Surrogate-model predictions for real and hypothetical materials (not calculations)

ML-r²SCAN+U run on F32 Ni4 Sb1 Y7 [#2] finished: mean electron effective mass = 23.6 m_e